Estimated by a model fitted to DFT

[surrogate r2SCAN+rVV10] LiO (0001) (P6_3/mmc)/BiOBr (001) (P4/nmm) stack: work of separation = 0.41 J/m^2
[surrogate r2SCAN+rVV10] Ta4AlC3 (0001) (P6_3/mmc)/Ba3Nb2O8 (01-12) (R-3m) stack (remark: this method failed a lab check: work of separation): work of separation = 1.18 J/m^2
[surrogate r2SCAN+rVV10] Co (100) (Fm-3m)/PaAs2 (001) (P4/nmm) stack: work of separation = 3 J/m^2
[surrogate r2SCAN+rVV10] VNi3 (112) (I4/mmm)/Si3Ge (112) (P-4m2) [diamond structure (110)] stack (remark: this method failed a lab check: work of separation): work of separation = 3.75 J/m^2